# Estimates from a network trained on simulations for known or invented materials (not first-principles results)

melt-quenched amorphous Ta2O5-HfO2-Y2O3 (molar ratio 66.4:23:10.6)
functional: ML-r2SCAN+rVV10
remark: a learned potential made the glass
Young's modulus: 99 GPa

amorphous Zr58Si42 oxynitride with 44% N
functional: ML-r2SCAN+rVV10
remark: a learned potential made the glass
Young's modulus: 141 GPa

melt-quenched amorphous SiO2-BaO-SnO2 (molar ratio 50:37:13)
functional: ML-r2SCAN+rVV10
remark: a learned potential made the glass
Young's modulus: 57 GPa

amorphous Ge30Te33S37
functional: ML-r2SCAN+rVV10
remark: a learned potential made the glass
Young's modulus: 19 GPa